ML-r²SCAN predicts that amorphous Al81Ge15Mg4 oxide (remark: a learned potential made the glass) has a per-atom formation energy of -2.93 eV per atom.

ML-r²SCAN gives amorphous aluminum silicon yttrium oxide (Al0.62Si0.33Y0.05O1.665) (remark: a learned potential made the glass) a per-atom formation energy of -3.08 eV per atom.

ML-r²SCAN+D3 predicts that a-Se-S-Si (40 at.% S and 15 at.% Si, balance Se) (remark: a learned potential made the glass) has a per-atom formation energy of -0.20 eV per atom.

ML-r²SCAN+D3 gives amorphous As37Sb10Se53 (remark: a learned potential made the glass) a per-atom formation energy of -0.04 eV per atom.

ML-r²SCAN gives amorphous Ni64Mg33Ti3 oxynitride with 24% N (remark: a learned potential made the glass) a per-atom formation energy of -1.79 eV per atom.

ML-r²SCAN+D3 predicts that a-S-Te-Si-Ge-Sb (21 at.% Te, 14 at.% Si, 9 at.% Ge and 7 at.% Sb, balance S) (remark: a learned potential made the glass) has a per-atom formation energy of -0.33 eV per atom.

ML-r²SCAN predicts that amorphous Si89Ti7Y4 oxynitride with 31% N (remark: a learned potential made the glass) has a per-atom formation energy of -2.29 eV per atom.

ML-r²SCAN predicts that amorphous silicon magnesium lanthanum oxide (Si0.49Mg0.41La0.1O1.54) (remark: a learned potential made the glass) has a per-atom formation energy of -3.03 eV per atom.

ML-r²SCAN gives a-SiLaON (31.3 at.% Si, 4.7 at.% La, 52.5 at.% O and 11.5 at.% N) (remark: a learned potential made the glass) a per-atom formation energy of -2.62 eV per atom.

ML-r²SCAN gives amorphous Si55Sr39Ti6 oxide (remark: a learned potential made the glass) a per-atom formation energy of -3.12 eV per atom.

ML-r²SCAN gives amorphous Ti66Si17Mg17 oxide (remark: a learned potential made the glass) a per-atom formation energy of -2.91 eV per atom.

ML-r²SCAN+D3 predicts that a-S-Ge-Sb-Se (30 at.% Ge, 16 at.% Sb and 15 at.% Se, balance S) (remark: a learned potential made the glass) has a per-atom formation energy of -0.16 eV per atom.